{"compound": "In0.1875Ga0.8125As0.0625Sb0.9375/In0.25Al0.125Ga0.625As heterojunction grown on Al0.5625Ga0.4375Sb(001)", "method": "ML-HSE06 + spin-orbit coupling", "remark": "this method failed a lab check", "hole barrier from In0.1875Ga0.8125As0.0625Sb0.9375 into In0.25Al0.125Ga0.625As [eV]": 0.34}
{"compound": "Pt2Ag2Au5", "space_group": "P-1", "method": "ML-r2SCAN meta-GGA", "plasma frequency [eV]": 6.04}
{"compound": "ZrCuNiO5", "space_group": "P-1", "method": "ML-PBEsol+U", "high-frequency dielectric constant": 12.4}
{"compound": "monoclinic SrLa4In6O16", "space_group": "Pm", "system": "neutral oxygen vacancy, O-rich", "method": "ML-r2SCAN meta-GGA", "ΔEf [eV]": 4.62}
{"compound": "BAsO4", "space_group": "P3121", "method": "ML-r2SCAN meta-GGA", "static dielectric constant ε0": 6.33}
{"compound": "tetragonal V8Zn7NiO24", "space_group": "I-4c2", "method": "ML-HSE06 hybrid DFT", "high-frequency dielectric constant": 4.94}
{"compound": "amorphous 87HfO2·10.2Al2O3·2.8La2O3", "method": "ML-r²SCAN+rVV10", "remark": "a learned potential made the glass", "material density [g cm⁻³]": 8.46}
{"compound": "triclinic SrFe2(Sb2O7)2", "space_group": "P-1", "system": "at 300 K", "method": "ML-r²SCAN+U", "lattice thermal conductivity κl in the absence of isotopic disorder [W/(m·K)]": 4.0}
{"compound": "TiSi(110) (FeB structure)–Pb(111) interface", "method": "ML-r²SCAN+rVV10", "remark": "this method failed a lab check", "interfacial work of separation [J/m2]": 1.21}
{"compound": "rhombohedral Sc4Rh2ZnAu", "space_group": "R-3m", "method": "ML-r2SCAN meta-GGA", "plasma frequency [eV]": 4.95}
{"compound": "a-SiO2/a-HfO2 interface with Ta–Rb oxide interlayer (cation ratio 75:25)", "method": "ML-r2SCAN meta-GGA", "remark": "a learned potential made the glass; this method failed a lab check; the HfO2 is largely crystalline", "threshold voltage shift [V]": -0.809}
{"compound": "TiW4", "space_group": "R-3m", "system": "(10-10) surface", "method": "ML-r2SCAN meta-GGA", "surface energy σ [J/m2]": 3.51}